# Properties predicted by machine learning for possibly hypothetical materials (not calculations)

Zr3Au on top of a-HfO2 by ML-r²SCAN (remark: a learned potential made the glass; this method failed a lab check) -> gate electrode EWF 3.52 eV
CoSc on top of a-SiO2 by ML-r²SCAN (remark: a learned potential made the glass; this method failed a lab check) -> gate electrode EWF 3.30 eV
largely disordered CrZr on top of a-Al2O3 by ML-r²SCAN (remark: a learned potential made the glass; this method failed a lab check) -> gate electrode EWF 3.53 eV
Ir3Ni on amorphous SiO2 by ML-r²SCAN (remark: a learned potential made the glass; this method failed a lab check) -> gate electrode EWF 4.79 eV
largely disordered BeHf on amorphous SiO2 by ML-r²SCAN (remark: a learned potential made the glass; this method failed a lab check) -> gate electrode EWF 3.58 eV
Ga3Mg on top of a-HfO2, with 4.5 interfacial O atoms per nm² by ML-r²SCAN (remark: a learned potential made the glass; this method failed a lab check) -> gate electrode EWF 3.92 eV
Tl3Co on top of a-SiO2 by ML-r²SCAN (remark: a learned potential made the glass; this method failed a lab check) -> gate electrode EWF 3.73 eV
V3Tc on amorphous HfSiO4 by ML-r²SCAN (remark: a learned potential made the glass; this method failed a lab check) -> gate electrode EWF 4.15 eV